Cu3TaSSe3 [R3m], Cu vacancy hopping, ion charge: 1, path: the easiest by ML-r²SCAN on a learned potential's paths -> migration barrier 1.02 eV
ZnMn2SnO6 [R3], O migration by the vacancy mechanism, charge: -2, path: the easiest by ML-r²SCAN on a learned potential's paths -> migration barrier 0.98 eV
BeSiP2 [I-42d], Be migration by the vacancy mechanism, charge: 2, path: the easiest by ML-HSE06 on a learned potential's paths -> migration barrier 2.32 eV
Ba3N [P63/mcm], N vacancy hopping, path: the easiest by ML-r²SCAN on a learned potential's paths -> migration barrier 1.12 eV
manganese thiogallate (MnGa2S4) [I-4], Mn_i diffusion, ion charge: 1, path: the easiest by ML-r²SCAN on a learned potential's paths -> migration barrier 1.14 eV
Cu7Au [Fm-3m], Cu vacancy hopping, path: the easiest by ML-r²SCAN on a learned potential's paths -> migration barrier 0.69 eV
Na2HfTeO6 [P21/c], Te vacancy hopping, ion charge: 2, path: the easiest by ML-r²SCAN on a learned potential's paths -> migration barrier 2.88 eV
Ca2Si7O16 [P-4b2], Ca vacancy hopping, ion charge: 2, path: the easiest by ML-HSE06 on a learned potential's paths -> migration barrier 1.72 eV
Hg2MgS3 [Cc], Mg vacancy hopping, ion charge: 2, path: the easiest by ML-r²SCAN+rVV10 on a learned potential's paths -> migration barrier 0.91 eV
BaTbAgSe3 [Cmcm], Ag migration by the interstitial mechanism, charge: 1, path: the easiest by ML-r²SCAN+rVV10 on a learned potential's paths -> migration barrier 0.57 eV
HgPbO3 [Pnma], O vacancy hopping, ion charge: -2, path: the easiest by ML-HSE06 on a learned potential's paths -> migration barrier 0.62 eV
K4AtO5 [I4], K vacancy hopping, ion charge: 3, path: the easiest by ML-HSE06 on a learned potential's paths -> migration barrier 0.45 eV
gadolinium stannate (Gd2Sn2O7) [Fd-3m], Gd vacancy hopping, ion charge: 3, path: the easiest by ML-HSE06 on a learned potential's paths -> migration barrier 2.89 eV
Ti4MoCo3 [P4/mmm], Co vacancy hopping, path: the easiest by ML-r²SCAN on a learned potential's paths -> migration barrier 1.59 eV
LuScSnSb2As2 [P4/nmm], Sc_i diffusion, path: the easiest by ML-r²SCAN+rVV10 on a learned potential's paths -> migration barrier 0.87 eV
RbSrBO3 [P213], B migration by the vacancy mechanism, charge: 2, path: the easiest by ML-HSE06 on a learned potential's paths -> migration barrier 1.29 eV
CdCuSe2 [P-4m2], Cu vacancy hopping, ion charge: 2, path: the easiest by ML-HSE06 on a learned potential's paths -> migration barrier 0.92 eV
Li4CdZnSn2Se8 [P-42m], Li_i diffusion, ion charge: 1, path: the easiest by ML-r²SCAN on a learned potential's paths -> migration barrier 0.44 eV
ordered In0.5Al0.5P [P-4m2], In_i diffusion, ion charge: 3, path: the easiest by ML-r²SCAN on a learned potential's paths -> migration barrier 0.96 eV
Rh4Al3B2 [P4/mmm], B vacancy hopping, path: the easiest by ML-r²SCAN on a learned potential's paths -> migration barrier 1.51 eV
SZO (SrZrO3) [Pm-3m], Sr_i diffusion, ion charge: 2, path: the easiest by ML-r²SCAN on a learned potential's paths -> migration barrier 1.10 eV
Sc3SiS2 [Immm], S_i diffusion, path: the easiest by ML-r²SCAN on a learned potential's paths -> migration barrier 0.72 eV
ordered Zr0.5Ti0.5V2 [I-4m2], vanadium vacancy hopping, path: the easiest by ML-r²SCAN on a learned potential's paths -> migration barrier 0.38 eV
MgRh2Ga [P63/mmc], Rh vacancy hopping, path: the easiest by ML-r²SCAN on a learned potential's paths -> migration barrier 1.61 eV